Estimates, from a fitted model

ML-estimated optical refractive index
Ba₃In₁.₈Sb₀.₂Cl₁₂ is 1.75
Tb2Au5Cl21 is 1.95
Cl6 Cs3 Fe1 Li1 is 1.64
Ge2 K1 O6 Sc1 is 1.74
Co1 H12 Li2 O14 S2 is 1.51
O9 Si3 Sr1 Zr1 is 1.66
Ba2 Br2 O3 Si1 is 1.76
Co1 H2 N4 Si2 (Pnnm) is 1.96
Mo1 S4 Zn1 is 2.56
Cl1 H6 K1 O7 is 1.43
NaGe3BO8 (P-1) is 1.69
N1 O1 S2 Yb3 is 2.45
La4 Mo5 O27 Ru3 is 2.10
Ba2 Cu2 O13 P2 W2 (C2/c) is 1.97
bromine monofluoride is 1.87
O₇P₂S₀.₇₅Se₀.₂₅ is 1.60
Ba2InO3F (P4/nmm) is 1.88
Zn2Cu(PO4)2 is 1.72
hydrogen selenide is 1.84
Br1 Cu1 F1 is 2.12
Na1 O6 Si2 Yb1 is 1.65
MnGeSe3 is 3.03
H2 K1 O5 P1 Zn1 is 1.57
Be3 Ga2 Ge6 O18 is 1.70